Estimated by a model fitted to DFT

Formula; Functional; Work of separation per unit area [J/m2]
cubic CsAu (110) grown on anti-Ruddlesden-Popper Na4OI2 (001); ML-r2SCAN+rVV10; 0.22
rhombohedral BaTiF6 (01-12) grown on cubic RbI (100); ML-r2SCAN+rVV10; 0.28